Values estimated by a neural network for known or invented materials (not first-principles results)

We ran ML-HSE06 on Mg_B in CaB4O7 (calcium tetraborate) (space group C2/c) (remark: further charges may be stable) and found that its acceptor ionization energy (0/−) is 0.95 eV.